These calculated values have been blurred a little, so none is exact

crystal  case  method  remark  result
θ-Al2O3  Mn_i in the 0 charge state, unpaired electrons: 3  approximate r2SCAN  -  activation energy for migration (along [0 1 0]) 0.28 eV
ferroelectric orthorhombic HfO2  Sc on Hf's site next to Si on Hf's site  approximate HSE06  the host may rearrange around Sc_Hf–Si_Hf(+1)  charge-conserving binding energy for Sc_Hf(0) + Si_Hf(+1) → Sc_Hf–Si_Hf(+1) 0.25 eV